Note: every value here is a machine-learned estimate of the named method's result; none was calculated or measured. Some random noise has been added.

Result for Ir(111) on Nb2O5(110) (B-type pentoxide structure) with fluorine at an areal density of 6.8 nm^-2 between them (remark: this method failed a lab check: a work of adhesion's change between two substrates), ML-predicted r²SCAN+rVV10 level, relaxed separation energy per unit area: 1.2 J/m².
Density functional theory with ML-predicted HSE06 puts the E_b for neutral pair from neutral constituents (positive = bound) for Y replacing La next to Pd in an interstitial position in hexagonal La2O3 (P-3m1) at 0.9 eV.
Estimated binding energy (positive if they attract) (between neutral defects) for Sc_In-Be_Ga in monoclinic InGaZnO₄ (IGZO) (#10, ordered alloy) (ML-predicted HSE06): about 0.82 eV.
Going by ML-predicted HSE06, the sequential binding energy (energy with which the preformed neutral cluster holds one further neutral interstitial) for a single chromium interstitial added to the GaV cluster in diamond cubic Si (Fd-3m) should be 3.06 eV.
Note on a vacancy with two Zn and two Be on neighbouring lattice sites in silicon: overall cluster binding energy (all species neutral, positive when more stable than the fully separated parts) with ML-predicted HSE06 is about 6.0 eV.
In this work, the capture energy (drop in energy on adding one neutral interstitial to the neutral cluster) for an extra zirconium atom between lattice sites attached to a single Te3V defect in silicon at the ML-predicted HSE06 level is 1.3 eV.
This section concerns boron at a site normally held by Ge at the interface between TaC and Ge(110) (remark: an idealized interface), whose segregation energy per dopant atom in ML-predicted r2SCAN is -0.38 eV.
The short answer is that the ML-predicted HSE06 trap binding energy (last interstitial only, all species neutral, positive if trapped) for the complex formed when interstitial ruthenium joins a single Sn4V defect in diamond cubic Si (Fd-3m, no. 227) is 2.0 eV.
For a pair made of cobalt in an interstitial position and substitutional hydrogen on the silicon site in zinc blende Si$_{0.5}$Ge$_{0.5}$ (ordered alloy), we find the ML-predicted HSE06 binding energy of the complex (positive = bound) for neutral pair from neutral constituents to be 2.4 eV.
Property: binding energy of the complex for neutral defects (positive if bound); system: a Ta atom occupying a Ga lattice site complexed with a F interstitial (Ta_Ga–Fᵢ) in monoclinic gallium(III) oxide; ML-predicted HSE06 value: about 4.79 eV.
Within the ML-predicted HSE06 approximation, the binding energy Eb (energy cost of separating the pair) for neutral pair from neutral constituents for H replacing O next to H at an interstitial site (H_O–H_i) in C-type Sc2O3 takes the value 2.21 eV.
For the Ca(001)/WC-ended W2C(110) (ζ-Fe2N structure) junction incorporating 13.4 atoms/nm² of chlorine (remark: this method has passed no lab check, and failed one on pairs that react), we find the ML-predicted r²SCAN+rVV10 relaxed separation energy per unit area to be about 1.1 J/m².
ML-predicted r2SCAN | substitutional carbon on the Ge site at the interface that Ge(110) forms with TiNiGa (relaxed from COD 1522447) (remark: an idealized interface) | interfacial dopant segregation energy | -2.6 eV
For SnO2(101) (rutile structure) covered first with 8.3e14 atoms/cm² of chlorine and then with Au(111) (remark: not checked against measurements), we find the ML-predicted r2SCAN interfacial work of separation (both surfaces relaxed, impurity retained by the one that binds it more strongly) to be 0.15 J/m².
